Does anyone have the ML-estimated high-frequency dielectric constant of Cd1 Rb2 Se4 Si1 handy?
It's 4.40. Does anyone have the ML-estimated high-frequency dielectric constant of Al0.07In0.93N handy?
It's 6.6. Does anyone have the ML-estimated high-frequency dielectric constant of Al0.44In0.56N handy?
It's 5.2.